Machine-learning estimates, not calculations

Q: What does ML-predicted r²SCAN+rVV10 give for the cubic V₃Sn(110)/cubic BaSnO₃(100) interface (remark: this method failed a lab check: work of separation)?
A: The W_sep is 3.98 J/m².